At the ML-r²SCAN+rVV10 level, Pt (001) in contact with TaN (10−10) (tungsten carbide structure) shows an interfacial distance of 1.91 Å.
At the ML-r²SCAN+rVV10 level, Ru (0001) in contact with Pt2Si (112) (ThH2 type) shows an interfacial distance of 2.11 Å.
At the ML-r²SCAN+rVV10 level, Mo (110) in contact with MgCO3 (10−14) (calcite type) shows an interfacial distance of 2.18 Å.
According to ML-r²SCAN+rVV10, Pt (001) in contact with Ca-terminated CaTiO3 (010) (orthorhombic perovskite type) has an interfacial distance of 2.31 Å.
At the ML-r²SCAN+rVV10 level, Al3Sc(111) on Li3PO4(110) (lithiophosphate structure) shows an interfacial distance of 2.32 Å.
According to ML-r²SCAN+rVV10, CuZn (110) in contact with Nb2C (01−11) (anti-CdI2 type) has an interfacial distance of 2.14 Å.
At the ML-r²SCAN+rVV10 level, Ag (111) in contact with MgWO4 (−111) (wolframite type) shows an interfacial distance of 2.10 Å.
According to ML-r²SCAN+rVV10, Co(0001) on Mo2B(101) (CuAl2 structure) has an interfacial distance of 1.75 Å.
According to ML-r²SCAN+rVV10, Cd (0001) in contact with TaN (110) (rock salt structure) has an interfacial distance of 2.42 Å.
According to ML-r²SCAN+rVV10, Cr (110) in contact with HfSi2 (101) (C49 type) has an interfacial distance of 1.82 Å.
At the ML-r²SCAN+rVV10 level, Ca(001) on Sr-ended SrHfO3(010) (orthorhombic perovskite structure) shows an interfacial distance of 2.47 Å.
According to ML-r²SCAN+rVV10, Fe (110) in contact with Al-terminated AlB2 (0001) (aluminium diboride type) has an interfacial distance of 1.87 Å.
At the ML-r²SCAN+rVV10 level, Hf(0001) on Mo-ended MoC(0001) (tungsten carbide structure) shows an interfacial distance of 2.45 Å.
At the ML-r²SCAN+rVV10 level, TiAl(101) on N-ended Ta2N(0001) (ε-Fe2N structure) shows an interfacial distance of 1.21 Å.
According to ML-r²SCAN+rVV10, Sb(0001) on TaC(001) (rock salt structure) has an interfacial distance of 2.86 Å.
At the ML-r²SCAN+rVV10 level, Al3Sc (111) in contact with Li-terminated LiAlO2 (101) (γ-LiAlO2 type) shows an interfacial distance of 1.83 Å.
At the ML-r²SCAN+rVV10 level, Ir (111) in contact with Mo-terminated Mo3Si (001) (A15 type) shows an interfacial distance of 1.88 Å.
According to ML-r²SCAN+rVV10, Cu (001) in contact with NaF (001) (rock salt type) has an interfacial distance of 2.62 Å.
At the ML-r²SCAN+rVV10 level, Ni (001) in contact with Si-terminated Ti3SiC2 (0001) (312 MAX type) shows an interfacial distance of 1.61 Å.
According to ML-r²SCAN+rVV10, CuPd(110) on LaInO3(100) (orthorhombic perovskite structure) has an interfacial distance of 1.84 Å.
At the ML-r²SCAN+rVV10 level, Bi (0001) in contact with Nb2C (0001) (anti-CdI2 type) shows an interfacial distance of 2.43 Å.
At the ML-r²SCAN+rVV10 level, Sn (100) in contact with Hf-terminated HfB2 (0001) (aluminium diboride type) shows an interfacial distance of 2.45 Å.
According to ML-r²SCAN+rVV10, V (110) in contact with WB (110) (α-MoB type) has an interfacial distance of 1.55 Å.
At the ML-r²SCAN+rVV10 level, AgMg (110) in contact with SrVO3 (110) (cubic perovskite type) shows an interfacial distance of 1.65 Å.